Crystal & Symmetry & System & Method & Remark & Result \\
\hline
DyZrMn8B2 & P6/mmm & - & ML-DFT-r2SCAN & - & G 90 GPa \\
InSn7Pt14AuSe44 & Pm & - & ML-r2SCAN and r2SCAN+rVV10 & - & εs 16 \\
BiRhSe & P213 & As on Se's site & ML-r2SCAN with HSE06 band edges & further charges may be stable & (0/1-) level relative to the valence band maximum 0.0 eV \\
Lu2NiRhO6 & P21/c & (110) surface & ML-DFT-r2SCAN & - & surface energy σ 1.7 J m⁻² \\
Si$_{20.1}$Zr$_{13}$Al$_{4.1}$O$_{44}$N$_{18.9}$ glass & - & - & ML-DFT-r2SCAN & a learned potential made the glass & static dielectric constant 12 \\
Tl3HgTe2S7 & P61 & - & ML-r2SCAN+U+rVV10 & - & hole mass 2.7 mₑ \\
crystalline Pb3ZrC4 on amorphous Al2O3 with 4.5 O/nm² between them & - & - & ML-DFT-r2SCAN & a learned potential made the glass; this method failed a lab check & gate electrode EWF 4.2 eV \\
Nd9HgP2Ir3O27 & P-1 & - & ML-r2SCAN+U & - & G 47 GPa \\
C8H13FI4O3 & C2 & - & ML-r2SCAN+rVV10 & - & estimated energy gap 2.4 eV \\
AgZn2YS4 & I-42m & (001)-oriented surface, from the bulk band edges & ML-DFT-r2SCAN & - & ionization energy 6.1 eV \\
Be(NH3)2F2 & P21/c & - & ML-r2SCAN+rVV10 & - & G 10 GPa \\
Ca2Au6Sb & P-3m1 & - & ML-DFT-r2SCAN & - & estimated energy gap 0.0 eV \\